Estimates, from a fitted model

For each compound: ML-estimated band gap energy [eV]; ML-estimated modulus of compression [GPa]; ML-estimated heat conductivity [W/(m K)]; ML-estimated highest phonon frequency [cm⁻¹]
Al0.1Ga0.9N is 3.55, 200, 32, 730
SrSm2S4 is 2.77, 65, 1.7, 310
Cu3Te2I2 is 1.15, 27.8, 1.7, 200
In2B(AsO4)3 is 4.25, 60, 4.4, 1100
Cs0.9Rb0.1GaS2 is 3.82, 23.8, 1.2, 420
KYGeSe4 is 2.24, 23.8, 1.1, 300
Rb9Bi13O24 is 2.75, 27.5, 1.4, 600
In1.79Cu0.21Se2.5 is 1.24, 36.6, 1.5, 240